Machine-learning estimates, not calculations

surrogate HSE06 gives Si on Ge's site next to Y on Ge's site in rutile GeO2 (P42/mnm) (remark: shallow levels aren't counted) a +1/0 level relative to the VBM of 0.32 eV. ML-estimated HSE06 predicts that the S vacancy as a nearest neighbour of one Fe atom in place of a host W atom in bulk 2H-WS2 (remark: shallow levels aren't counted) has a position of the 0/-1 level above the VBM of 0.88 eV. ML-estimated HSE06 predicts that the Sn-on-B substitution directly beside the O-on-N substitution in BN (F-43m) (remark: shallow levels aren't counted) has a transition level above valence band (+2/+1) of 3.1 eV. ML-predicted HSE06 gives the first-neighbour pair formed by F on the O sublattice and the O-on-Al substitution in sapphire (Al2O3) (remark: shallow levels aren't counted) a +1/0 level relative to the VBM of 3.26 eV. ML-HSE06 predicts that the Au_Si-Cu_i complex in diamond cubic Si (remark: shallow levels aren't counted) has a transition level above valence band (+1/0) of 0.31 eV. surrogate HSE06 gives a single Ca atom replacing Ga with Mo at a site normally held by Ga as its nearest neighbour in monoclinic Ga2O3 (remark: shallow levels aren't counted) a ε(0/-1) above the valence band maximum of 3.61 eV. ML-predicted HSE06 gives Sc replacing a Si atom beside substitutional Re on the Si sublattice in 4H-SiC (P63mc) (remark: shallow levels aren't counted) a thermodynamic charge transition level (0/-1) from the valence band of 2.26 eV. ML-estimated HSE06 predicts that the Y_Ga-N_i pair in wurtzite GaN (P63mc) (remark: shallow levels aren't counted) has a +1/0 thermodynamic level (from VBM) of 1.71 eV. surrogate HSE06 predicts that Ga on the C site next to Sb on the C site in diamond (remark: shallow levels aren't counted) has a transition level above valence band (+1/0) of 1.53 eV. ML-HSE06 predicts that Al on Si's site next to Sb on Si's site in beta-Si3N4 (remark: shallow levels aren't counted) has a ε(0/-2) − E_V of 4.04 eV. ML-HSE06 gives a nearest-neighbor pair of a Cu_i interstitial and Cl on the As site in zinc-blende GaAs (remark: shallow levels aren't counted) a +1/-1 thermodynamic level (from VBM) of 1.28 eV. estimated HSE06 gives the nearest-neighbour configuration of Ag on the W sublattice and Se occupying one W site in 2H-WSe2 (remark: shallow levels aren't counted) a thermodynamic +1/0 level above the valence band of 0.02 eV. ML-predicted HSE06 gives the Ca_In-Fe_In complex in zinc-blende InP (F-43m) (remark: shallow levels aren't counted) a transition level above valence band (0/-1) of 0.17 eV. ML-HSE06 predicts that a complex of tin substituting for zirconium and the zirconium vacancy in baddeleyite (ZrO2) (remark: shallow levels aren't counted) has a position of the -4/-6 level above the VBM of 4.75 eV.